Estimated by a model fitted to DFT

{"compound": "tetragonal Pa (101) grown on rhombohedral Al6Ge5 (10-11)", "method": "ML-estimated r2SCAN+rVV10", "remark": "this method failed a lab check: work of separation", "W_sep [J/m2]": 2.88}